A fitted model's guesses for real and hypothetical materials:

We ran ML-DFT (r2SCAN) on DySeO3Br [Pnma] and found that its widest phonon gap is 145 cm-1. We ran ML-DFT (r2SCAN) on SnTi4C3 [P63/mmc] and found that its widest phonon gap is 121 cm-1. We ran ML-r2SCAN+U on NiGa2InCrO9 [R3] and found that its widest phonon gap is 25 cm-1. When La2MnTiO6 [P21/c] is calculated with ML-r2SCAN+U, the widest phonon gap is 39 cm-1. We ran ML-r2SCAN+U on CoZnTi2Sm4O12 [P21/c] and found that its widest phonon gap is 23 cm-1. We ran ML-DFT (r2SCAN) on EuLa4SrSe4S4 [Pca21] and found that its widest phonon gap is 10 cm-1. We ran ML-DFT (r2SCAN) on TaLaSr2O6 [P21/c] and found that its widest phonon gap is 102 cm-1. We ran ML-DFT (r2SCAN) on Sr3BaSbAsO [Cm] and found that its widest phonon gap is 24 cm-1. When CsSi3BP4 [C2/m] is calculated with ML-DFT (r2SCAN), the widest phonon gap is 78 cm-1. We ran ML-DFT (r2SCAN) on Ag2SrSe2 [I41/amd] and found that its widest phonon gap is 25 cm-1. When HoSF [P4/nmm] is calculated with ML-DFT (r2SCAN), the widest phonon gap is 2 cm-1. When Sr2PO4Cl [I-4] is calculated with ML-r2SCAN+U, the widest phonon gap is 370 cm-1.